Estimated by a model fitted to DFT

α-Al2O3, Ga–Cr complex (Ga_Al–Cr_i)
functional: ML-estimated HSE06
remark: shallow levels aren't counted
ε(2-/-) − Ev: 7.45 eV

beta-Ga2O3, Lu–Zn complex (Lu_Ga–Zn_Ga)
functional: ML-predicted HSE06
remark: shallow levels aren't counted
ε(0/+) − Ev: 0.66 eV

monoclinic HfO2, W–Fe complex (W_Hf–Fe_i)
functional: ML-predicted HSE06
remark: shallow levels aren't counted
ε(3-/2-) − Ev: 5.47 eV